Output of a DFT surrogate.

ML-r2SCAN+rVV10 with HSE06 band edges run on BaF2 (110)/ThOS (001) heterostructure finished: band offset VBM(BaF2) − VBM(ThOS) = -2.70 eV
ML-r2SCAN run on Ba4 O12 Te1 V2 (space group R3m, #160) finished: effective mass (holes) = 5.3 m_0
ML-HSE06 run on F7 Fe2 Hf1 O1 (space group Cm, #8) finished: predicted band gap E_g = 1.84 eV
ML-r2SCAN run on Mo6 Sn1 Te6 (space group C2/m, #12) finished: ρ(300 K) = 214 micro-ohm cm
ML-r2SCAN run on Li3PuCuS9 (space group I-42m) finished: enthalpy of formation = -0.91 eV/atom
ML-r2SCAN+rVV10 run on amorphous Se87Hf13 oxide (remark: a learned potential made the glass) finished: volumetric mass density = 4.65 g/cm³
ML-r2SCAN+rVV10 run on Br8 K2 Na1 Pb1 Y1 (space group R3, #146) finished: CBM effective mass = 2.8 m_0
ML-r2SCAN run on Ba2SiS8O28 (space group P21/c), (100) surface finished: ionization potential (IP) = 8.72 eV
ML-r2SCAN run on C1 Sr1 Ti1 (space group C2/m, #12), (131) surface plane finished: vacuum work function = 2.76 eV
ML-r2SCAN with hybrid band edges, after melting in r2SCAN run on Si channel with an amorphous Y2O3 dielectric (remark: this method failed a lab check) finished: conduction band discontinuity (barrier for electrons) = 1.56 eV
ML-r2SCAN with HSE06 band edges run on Cu1 Ga1 O3 S1 Sr2 (space group P4/nmm, #129), La substituting for Sr (remark: further charges may be stable) finished: E(+1/0) - E_VBM = 2.05 eV
ML-r2SCAN+U run on MnGe2F6 (space group P21/c), (010) surface, from the bulk band edges finished: ionization potential (IP) = 6.72 eV
ML-r2SCAN with hybrid band edges run on amorphous Pr0.9Si0.1O1.55 on GaN (remark: a learned potential made the glass; this method failed a lab check; 4f levels left out) finished: conduction band discontinuity (barrier for electrons) = 1.75 eV
ML-r2SCAN+rVV10 run on V3CoSiGeS6 (space group Cmmm) finished: plasma frequency = 1.51 eV
ML-r2SCAN+rVV10 run on monolayer GaS on ZrN(100) finished: unrelaxed W_sep = 1.45 J/m2
ML-PBEsol run on C1 Sb1 Ta3 (space group R3m, #160) finished: predicted band gap E_g = 0.00 eV